Compound & Symmetry & System & Method & Remark & Result \\
\hline
Ga$_{2}$BiAs(110) surface & I-42d & - & ML-r2SCAN & - & E$_{vac}$ − E$_{F}$ 4.40 eV \\
defect chalcopyrite ZnIn$_{2}$Te$_{4}$(100) covered by fcc Pd(111), coincidence cell 3 & - & - & ML-r²SCAN+rVV10 with HSE06 band edges & this method failed a lab check & E$_{c}$ − E$_{F}$ at the interface 0.99 eV \\
FeRuAl$_{2}$ & P2/m & - & ML-r2SCAN & - & intraband plasma frequency 2.51 eV \\
Hf$_{3}$Pd$_{2}$ZnAl$_{3}$ & P-62m & - & ML-r2SCAN & - & intraband plasma frequency 2.90 eV \\
Fe$_{54}$P$_{27}$Nb$_{11}$Si$_{8}$ metallic glass & - & - & ML-r2SCAN & a learned potential made the glass & ΔE$_{form}$ -0.25 eV per atom \\
HgZn15 & P-6m2 & Hg and Zn on each other's sites, charge: 0 & ML-r2SCAN & - & swap energy ΔE$_{swap}$ for two nearby atoms -0.10 eV \\
FeO(BrO$_{3}$) & Pna2$_{1}$ & - & ML-r²SCAN+U+rVV10 & - & bulk modulus B 33.4 GPa \\
Li$_{4}$Y$_{3}$BiS$_{8}$ & R-3m & - & ML-r²SCAN, quasi-harmonic to first order & - & mean linear thermal expansion coefficient at 300 K from r2SCAN 21.3 10⁻⁶/K \\
Ca$_{5}$NpN$_{5}$ & C2/m & - & ML-r2SCAN & - & effective mass (holes) 3.6 m₀ \\
LaZn/diamond(001) & - & - & ML-r²SCAN with HSE06 band edges & this method failed a lab check & E$_{c}$ − E$_{F}$ at the interface 4.48 eV \\
RbKTa$_{2}$O$_{6}$ & Fm-3m & - & ML-HSE06 & - & ε$_{∞}$ 4.68 \\
P6/mmm CoSn(10-10) on R-3m Bi(0001) & - & - & ML-r²SCAN+rVV10 & this method failed a lab check & work of separation 1.37 J m-2 \\
Zn$_{2}$AlSbN$_{4}$(110) surface & Pc & from the bulk band edges & ML-r²SCAN+rVV10 & - & valence band maximum below the vacuum level 5.85 eV \\
Nb$_{2}$Rh$_{3}$Si & P4/mmm & - & ML-r2SCAN & - & bulk modulus B 251 GPa \\
Im-3m Fe(110) on Fm-3m LiF(100) & - & - & ML-r²SCAN+rVV10 with HSE06 band edges & this method failed a lab check & E$_{c}$ − E$_{F}$ at the interface 5.38 eV \\
YTh3Mg2Ni4 & Immm & - & ML-r2SCAN & - & shear modulus 25.9 GPa \\
MgGe$_{4}$Te$_{2}$C$_{2}$ & R-3m & - & ML-r²SCAN, quasi-harmonic to first order & - & mean linear thermal expansion coefficient at 300 K from r2SCAN 9.9 10⁻⁶/K \\
zirconium (Zr) & R-3m & As as a dilute alloying solute & ML-r²SCAN+rVV10 & - & enthalpy of dissolution of the solute from its elemental form -1.49 eV \\
RbLaCu$_{9}$Bi$_{3}$Te$_{11}$ & P2/c & - & ML-r²SCAN and r²SCAN+rVV10 & - & static ε$_{r}$ 34.1 \\
Sc$_{10}$In$_{3}$Sb$_{3}$(0001) surface & P-62m & - & ML-r2SCAN & - & surface energy per unit area 1.14 J m-2 \\
La3GeSi4 & Amm2 & (010) surface & an ML model of the study of adsorption in HSE06+D4 (starting from r²SCAN's structures) & - & adsorption energy of hydrogen from HSE06 with the D4 dispersion correction -0.38 eV \\
Li$_{2}$CaLaZr$_{2}$PN$_{6}$ & R-3m & Va$_\text{N}$, in the growth that favours it most & ML-r²SCAN with HSE06 band edges & further charges may be stable & defect formation energy at mid-gap 0.20 eV \\
interface of In$_{0.9375}$Al$_{0.0625}$As$_{0.875}$Sb$_{0.125}$ with In$_{0.25}$Ga$_{0.75}$Sb, (001) orientation, at the in-plane lattice constant of InP & - & - & ML-HSE06 + spin-orbit coupling & this method failed a lab check & band offset VBM(In$_{0.9375}$Al$_{0.0625}$As$_{0.875}$Sb$_{0.125}$) − VBM(In$_{0.25}$Ga$_{0.75}$Sb) -0.66 eV \\
hexagonal Ta$_{2}$GaC(0001)/cubic BaSe(100) interface & - & - & ML-r²SCAN+rVV10 & this method failed a lab check & work of separation 1.29 J m-2 \\
VZn$_{2}$W$_{3}$CN & P-3m1 & - & ML-r2SCAN & - & estimated E$_{g}$ 0.00 eV \\
manganese tetraphosphide (MnP$_{4}$) & Cc & S$_\text{P}$ & ML-r²SCAN with HSE06 band edges & further charges may be stable & trap level E$_{t}$ − E$_{v}$ (0/-) 1.59 eV \\
tetragonal Cu$_{2}$ZnSiTe$_{4}$(001) grown on cubic BaO(100), coincidence cell 2 & - & - & ML-r²SCAN+rVV10 with HSE06 band edges & - & band offset VBM(Cu$_{2}$ZnSiTe$_{4}$) − VBM(BaO) 1.37 eV \\
KV$_{2}$SbO$_{8}$ & Pnma & - & ML-r2SCAN & without LO-TO splitting & top zone-centre optical mode 1037 1/cm \\
Li$_{2}$InI$_{3}$ & Cmcm & at 300 K & ML-r2SCAN & - & lattice contribution to thermal conductivity in the isotopically pure limit 0.48 W/mK \\
Ta$_{4}$FeC$_{5}$ & I4/m & - & ML-r2SCAN & - & formation energy per atom -0.46 eV per atom \\
amorphous Ca0.8Zr0.2O1.2 on GaN & - & - & ML-r²SCAN with hybrid band edges & a learned potential made the glass; this method failed a lab check & CBO (barrier for electrons) 1.33 eV \\
K$_{4}$NiCrO$_{6}$ & C2 & - & ML-r²SCAN+U & - & effective mass (holes) 8.0 m₀ \\